Surrogate-model predictions

## NbIr3(100) (Pm-3m)/Ti5Al2C3(0001) (R-3m) junction
ML-estimated r²SCAN+rVV10 results
work of separation per unit area: 6.42 J/m²

## Fm-3m Rb2S(111) on R-3m NiCl2(0001)
ML-estimated r²SCAN+rVV10 results
work of separation per unit area: 0.24 J/m²

## RuB2(110) (Pmmn)/Ga2Te5(101) (I4/m) junction
ML-estimated r²SCAN+rVV10 results
remark: this method failed a lab check: work of separation
work of separation per unit area: 1.28 J/m²

## Fm-3m Pd(100) on I-42d AgInSe2(101)
ML-estimated r²SCAN+rVV10 results
remark: this method failed a lab check: work of separation
work of separation per unit area: 2.15 J/m²

## Pt(100) (Fm-3m)/ErSb(100) (Fm-3m) junction
ML-estimated r²SCAN+rVV10 results
work of separation per unit area: 3.28 J/m²

## Cu3NbS4(110) (P-43m)/ScPdSb(110) (F-43m) junction
ML-estimated r²SCAN+rVV10 results
work of separation per unit area: 1.38 J/m²

## CoPt(001) (P4/mmm)/NiMnSb(100) (F-43m) junction
ML-estimated r²SCAN+rVV10 results
work of separation per unit area: 3.96 J/m²

## Cmcm Zr3AlN(010) on I-4 Ni3P(101)
ML-estimated r²SCAN+rVV10 results
work of separation per unit area: 4.48 J/m²

## SrSn2As2(0001) (R-3m)/PtSi(101) (Pnma) junction
ML-estimated r²SCAN+rVV10 results
work of separation per unit area: 1.36 J/m²

## I41md NbAs(001) on I4/mmm K2MgH4(001)
ML-estimated r²SCAN+rVV10 results
remark: this method failed a lab check: work of separation
work of separation per unit area: 0.45 J/m²

## LaSn3(100) (Pm-3m)/NiGe(011) (Pnma) junction
ML-estimated r²SCAN+rVV10 results
work of separation per unit area: 1.87 J/m²

## Fd-3m LaRh2(111) on R-3m Ti8C5(0001)
ML-estimated r²SCAN+rVV10 results
work of separation per unit area: 3.22 J/m²

## Ag3Sn(100) (Pmmn)/PrHg(110) (Pm-3m) junction
ML-estimated r²SCAN+rVV10 results
work of separation per unit area: 1.79 J/m²

## Pm-3m FeRh(100) on P42/mnm GeO2(100)
ML-estimated r²SCAN+rVV10 results
remark: this method failed a lab check: work of separation
work of separation per unit area: 3.1 J/m²

## P21/m Nb2Se3(10-1) on Pbam Ru5Si3(110)
ML-estimated r²SCAN+rVV10 results
work of separation per unit area: 1.65 J/m²

## Cr2AlC(0001) (P63/mmc)/SrPd5(0001) (P6/mmm) junction
ML-estimated r²SCAN+rVV10 results
work of separation per unit area: 4.97 J/m²

## WSi2(001) (I4/mmm)/PdGa(100) (P213) junction
ML-estimated r²SCAN+rVV10 results
work of separation per unit area: 2.63 J/m²

## SrHCl(001) (P4/nmm)/InGaAs2(100) (P-4m2) [zincblende (110)] junction
ML-estimated r²SCAN+rVV10 results
work of separation per unit area: 0.34 J/m²

## P6/mmm NbAu2(10-10) on R-3m PdCoO2(0001)
ML-estimated r²SCAN+rVV10 results
work of separation per unit area: 5.5 J/m²

## AgInS2(101) (I-42d)/InGaO3(0001) (P63/mmc) junction
ML-estimated r²SCAN+rVV10 results
work of separation per unit area: 0.88 J/m²

## HoRh(100) (Pm-3m)/KMgF3(110) (Pm-3m) junction
ML-estimated r²SCAN+rVV10 results
remark: this method failed a lab check: work of separation
work of separation per unit area: 0.95 J/m²

## ZrB12(110) (Fm-3m)/Ir(110) (Fm-3m) junction
ML-estimated r²SCAN+rVV10 results
work of separation per unit area: 5.15 J/m²

## BaTe(100) (Fm-3m)/SiO2(001) (I-42d) junction
ML-estimated r²SCAN+rVV10 results
work of separation per unit area: 1.64 J/m²

## W-ended WC(0001) with a La(001) overlayer
ML-estimated r²SCAN+rVV10 results
remark: this method has passed no lab check, and failed one on pairs that react
interface separation energy: 2.72 J/m²